Properties predicted by machine learning for known or invented materials (not first-principles results).

We ran ML-r2SCAN meta-GGA on amorphous 42.2Sc2O3-41.3Al2O3-16.5TiO2 (mol%) (remark: a learned potential made the glass) and found that its E_form is -3.33 eV atom⁻¹.
When amorphous Sb71Sr29 oxide is calculated with ML-r2SCAN meta-GGA (remark: a learned potential made the glass), the E_form is -2.16 eV atom⁻¹.
We ran ML-r2SCAN+D3 on amorphous germanium-arsenic-selenium (24 at.% Ge, 36 at.% As and 40 at.% Se) (remark: a learned potential made the glass) and found that its E_form is -0.04 eV atom⁻¹.
We ran ML-r2SCAN meta-GGA on amorphous Si30.8Al5.4O51.6N12.1 (remark: a learned potential made the glass) and found that its E_form is -2.50 eV atom⁻¹.
When amorphous Sr48Al34La13Si5 oxide is calculated with ML-r2SCAN meta-GGA (remark: a learned potential made the glass), the E_form is -3.21 eV atom⁻¹.
When amorphous La18.5Al18.1Si2.8O60.6 is calculated with ML-r2SCAN meta-GGA (remark: a learned potential made the glass), the E_form is -3.40 eV atom⁻¹.
When amorphous Mg61Al39 oxynitride with 23% N is calculated with ML-r2SCAN meta-GGA (remark: a learned potential made the glass), the E_form is -2.42 eV atom⁻¹.
We ran ML-r2SCAN meta-GGA on amorphous Ta15.9Sc14.2Si3O66.9 (remark: a learned potential made the glass) and found that its E_form is -3.17 eV atom⁻¹.
We ran ML-r2SCAN+D3 on amorphous As29S57Se14 (remark: a learned potential made the glass) and found that its E_form is 0.00 eV atom⁻¹.
We ran ML-r2SCAN+D3 on amorphous germanium-silicon-selenium (6 at.% Ge, 62 at.% Si and 32 at.% Se) (remark: a learned potential made the glass) and found that its E_form is -0.24 eV atom⁻¹.
We ran ML-r2SCAN+D3 on amorphous gallium-germanium-arsenic-selenium (11 at.% Ga, 13 at.% Ge, 18 at.% As and 58 at.% Se) (remark: a learned potential made the glass) and found that its E_form is -0.23 eV atom⁻¹.
When amorphous Si20.9Al11.9Ti3.2O60.2N3.8 is calculated with ML-r2SCAN meta-GGA (remark: a learned potential made the glass), the E_form is -2.85 eV atom⁻¹.
We ran ML-r2SCAN meta-GGA on amorphous Si26.9Al9.4Sc2.7O39N22 (remark: a learned potential made the glass) and found that its E_form is -2.26 eV atom⁻¹.
We ran ML-r2SCAN+D3 on amorphous magnesium-germanium-arsenic-sulfur (9 at.% Mg, 30 at.% Ge, 11 at.% As and 50 at.% S) (remark: a learned potential made the glass) and found that its E_form is -0.35 eV atom⁻¹.
We ran ML-r2SCAN meta-GGA on amorphous As96Y4 oxynitride with 35% N (remark: a learned potential made the glass) and found that its E_form is -1.29 eV atom⁻¹.
When amorphous germanium-tellurium-selenium (14 at.% Ge, 20 at.% Te and 66 at.% Se) is calculated with ML-r2SCAN+D3 (remark: a learned potential made the glass), the E_form is -0.02 eV atom⁻¹.
When amorphous antimony-selenium-sulfur (13 at.% Sb, 24 at.% Se and 63 at.% S) is calculated with ML-r2SCAN+D3 (remark: a learned potential made the glass), the E_form is 0.02 eV atom⁻¹.
When amorphous As94Y6 oxynitride with 35% N is calculated with ML-r2SCAN meta-GGA (remark: a learned potential made the glass), the E_form is -1.33 eV atom⁻¹.
When amorphous Si21.4Al19O36.4N23.3 is calculated with ML-r2SCAN meta-GGA (remark: a learned potential made the glass), the E_form is -2.20 eV atom⁻¹.
When amorphous Ge38S23As9Se30 is calculated with ML-r2SCAN+D3 (remark: a learned potential made the glass), the E_form is -0.15 eV atom⁻¹.
We ran ML-r2SCAN+D3 on amorphous gallium-arsenic-antimony (30 at.% Ga, 26 at.% As and 44 at.% Sb) (remark: a learned potential made the glass) and found that its E_form is -0.20 eV atom⁻¹.
When amorphous silicon-tellurium-selenium (14 at.% Si, 29 at.% Te and 57 at.% Se) is calculated with ML-r2SCAN+D3 (remark: a learned potential made the glass), the E_form is -0.11 eV atom⁻¹.
When amorphous Ge28Al8.8O51.2N12 is calculated with ML-r2SCAN meta-GGA (remark: a learned potential made the glass), the E_form is -1.99 eV atom⁻¹.
We ran ML-r2SCAN+D3 on amorphous gallium-silicon-antimony-selenium (7 at.% Ga, 6 at.% Si, 17 at.% Sb and 70 at.% Se) (remark: a learned potential made the glass) and found that its E_form is -0.22 eV atom⁻¹.
When amorphous Sb28Ga8Se64 is calculated with ML-r2SCAN+D3 (remark: a learned potential made the glass), the E_form is -0.23 eV atom⁻¹.
We ran ML-r2SCAN+D3 on amorphous Ge17Ga11Te72 (remark: a learned potential made the glass) and found that its E_form is -0.03 eV atom⁻¹.
When amorphous As22Se58S20 is calculated with ML-r2SCAN+D3 (remark: a learned potential made the glass), the E_form is 0.03 eV atom⁻¹.
We ran ML-r2SCAN meta-GGA on amorphous Al12.8Si12.4Y12.4O62.5 (remark: a learned potential made the glass) and found that its E_form is -3.30 eV atom⁻¹.
We ran ML-r2SCAN+D3 on amorphous germanium-silicon-tellurium-sulfur (41 at.% Ge, 17 at.% Si, 14 at.% Te and 28 at.% S) (remark: a learned potential made the glass) and found that its E_form is -0.10 eV atom⁻¹.
We ran ML-r2SCAN+D3 on amorphous germanium-silicon-tellurium-selenium (20 at.% Ge, 15 at.% Si, 29 at.% Te and 36 at.% Se) (remark: a learned potential made the glass) and found that its E_form is -0.14 eV atom⁻¹.
When amorphous Si55Y26La19 oxynitride with 35% N is calculated with ML-r2SCAN meta-GGA (remark: a learned potential made the glass), the E_form is -2.63 eV atom⁻¹.
We ran ML-r2SCAN meta-GGA on amorphous Si60Sr32Y5La3 oxynitride with 7% N (remark: a learned potential made the glass) and found that its E_form is -3.00 eV atom⁻¹.